# Properties predicted by machine learning for possibly hypothetical materials

BeTiO3 (P-1) | ML-r²SCAN+U | shear modulus 47.7 GPa
Mg2(SO4)S (P2221) | ML-r2SCAN meta-GGA | shear modulus 36.6 GPa
tetragonal CeMo₂NaSe₈ (I4̄, #82) | ML-r²SCAN+U | shear modulus 11.8 GPa
cubic LaPdZr₂ (P23, #195) | ML-r2SCAN meta-GGA | shear modulus 20.8 GPa